{"compound": "silver mercury aluminum telluride AgHg2AlTe4", "space_group": "I-42m", "system": "(102) surface", "method": "ML-r2SCAN+rVV10", "ionization potential (IP) [eV]": 5.35}
{"compound": "lanthanum rhodium bromide La7RhBr12", "space_group": "R-3", "system": "(01-15) surface", "method": "ML-r2SCAN+rVV10", "ionization potential (IP) [eV]": 3.60}
{"compound": "Li3Eu6ZrTiRu3O22(11-1)", "space_group": "C2/m", "method": "ML-r²SCAN", "ionization potential (IP) [eV]": 5.29}
{"compound": "Ga4N2O9(010)", "space_group": "Pbam", "method": "ML-r²SCAN", "ionization potential (IP) [eV]": 7.25}
{"compound": "GaSi2As(010)", "space_group": "Pmn21", "method": "ML-r²SCAN", "ionization potential (IP) [eV]": 4.80}
{"compound": "Ga24HfGe5O48", "space_group": "P2/m", "system": "(101) surface", "method": "ML-r²SCAN", "ionization potential (IP) [eV]": 8.11}
{"compound": "Ba2Be2SnSe5S(111)", "space_group": "Pbam", "method": "ML-r2SCAN+rVV10", "ionization potential (IP) [eV]": 5.13}
{"compound": "ZnBeGe2N4", "space_group": "Pmn21", "system": "(100) surface", "method": "ML-r²SCAN", "ionization potential (IP) [eV]": 5.76}
{"compound": "PZO (PbZrO3)", "space_group": "R-3", "system": "(0001) surface", "method": "ML-r2SCAN+rVV10", "ionization potential (IP) [eV]": 5.01}
{"compound": "La3ScO6", "space_group": "Ia-3", "system": "(111) surface", "method": "ML-r²SCAN", "ionization potential (IP) [eV]": 4.92}
{"compound": "SrS3O8(110)", "space_group": "P42/m", "method": "ML-r2SCAN+rVV10", "ionization potential (IP) [eV]": 6.76}
{"compound": "LiLuO2", "space_group": "R-3m", "system": "(10-11) surface", "method": "ML-r²SCAN", "ionization potential (IP) [eV]": 4.98}
{"compound": "aluminum arsenide (AlAs)", "space_group": "F-43m", "system": "(110) surface", "method": "ML-r²SCAN", "ionization potential (IP) [eV]": 5.61}
{"compound": "YFe7O12", "space_group": "C2/c", "system": "(111) surface", "method": "ML-r²SCAN", "ionization potential (IP) [eV]": 5.54}
{"compound": "V2B2P2O13(33-1)", "space_group": "Cc", "method": "ML-r²SCAN", "ionization potential (IP) [eV]": 8.19}
{"compound": "lutetium gallium hafnium oxide LuGaHfO5", "space_group": "Pnma", "system": "(101) surface", "method": "ML-r²SCAN", "ionization potential (IP) [eV]": 6.42}
{"compound": "ordered Mg0.25Zn0.75Se(010)", "space_group": "Pmn21", "method": "ML-r2SCAN+rVV10", "ionization potential (IP) [eV]": 6.19}
{"compound": "lutetium bismuth tantalum oxide Lu7BiTa8O32", "space_group": "C2", "system": "(110) surface", "method": "ML-r2SCAN+rVV10", "ionization potential (IP) [eV]": 6.41}
{"compound": "Ga2As2S5(001)", "space_group": "C2/m", "method": "ML-r2SCAN+rVV10", "ionization potential (IP) [eV]": 5.47}
{"compound": "Rh2(SeO3)3(21-30)", "space_group": "P63/m", "method": "ML-r²SCAN", "ionization potential (IP) [eV]": 5.81}
{"compound": "ordered Si0.6Ge0.4O2(001)", "space_group": "Cmce", "method": "ML-r²SCAN", "ionization potential (IP) [eV]": 7.68}
{"compound": "silicon nitride (Si3N4)", "space_group": "P-43m", "system": "(110) surface", "method": "ML-r²SCAN", "ionization potential (IP) [eV]": 6.52}
{"compound": "Sr2As7I(110)", "space_group": "P213", "method": "ML-r²SCAN", "ionization potential (IP) [eV]": 4.80}
{"compound": "ordered Ba0.5Ca0.5O2(10-1)", "space_group": "P-1", "method": "ML-r2SCAN+rVV10", "ionization potential (IP) [eV]": 4.07}